Machine-learning estimates, not calculations

R-3m SrCN2(01-12) on Cmc21 Bi2SiO5(110) was studied in ML-r2SCAN+rVV10, where its ideal work of separation equals 1.15 J/m^2.
Within ML-r2SCAN+rVV10, fluorite-type PtIn$_2$(111)/tetragonal Ga$_2$AsP(100) [zincblende (110)] (remark: this method failed a lab check: work of separation) is found to have an ideal work of separation of 1.02 J/m^2.
orthorhombic NiGe(011)/CaCu5-type ThIr$_5$(10-10) was studied in ML-r2SCAN+rVV10, where its ideal work of separation equals 3.8 J/m^2.
Within ML-r2SCAN+rVV10, the interface between Nb(110) and TiSi$_2$(010) (C49 structure) (remark: this method has passed no lab check, and failed one on pairs that react) is found to have an ideal work of separation of 4.03 J/m^2.
Within ML-r2SCAN+rVV10, Fm-3m Ni(110) on I-43m Li3NbO4(110) (remark: this method failed a lab check: work of separation) is found to have an ideal work of separation of 1.13 J/m^2.
Within ML-r2SCAN+rVV10, Fd-3m PrPt2(110) on Pm-3m Sc3InN(110) is found to have an ideal work of separation of 3.03 J/m^2.
Within ML-r2SCAN+rVV10, Pnma La2TiO5(001) on F-43m ZnS(110) is found to have an ideal work of separation of 1.28 J/m^2.
hexagonal Nb$_3$Te$_4$(10-10)/cubic ZrMo$_2$(100) was studied in ML-r2SCAN+rVV10, where its ideal work of separation equals 2.41 J/m^2.